# A fitted model's guesses for materials that may not exist (not first-principles results)

ordered Hg₀.₅Zn₀.₅Se in P3m1 by ML-HSE06 => predicted least direct gap with spin-orbit coupling 0.69 eV
Sc₂Cu₃P₄ (scandium copper phosphide) in Ibam by ML-r2SCAN => lowest plasma frequency 2.10 eV
Ra₃Y₂O₅Br₂ in I4/mmm by ML-r2SCAN => hole mass (in the ab plane) 1.36 m_e
Ca₅Zr₃Ga₃Si₉ (calcium zirconium gallium silicide) in P3 by ML-r2SCAN => interband ε2 (0.5 eV) 33.9